- amorphous Al<sub>2</sub>O<sub>3</sub>-ZrO<sub>2</sub>-HfO<sub>2</sub>-SiO<sub>2</sub> (molar ratio 57.5:20.5:11:11): ML-r²SCAN (remark: a learned potential made the glass) static dielectric constant 10.7
- MgIr5Zr4 [P4/mmm]: ML-r²SCAN shear modulus 57 GPa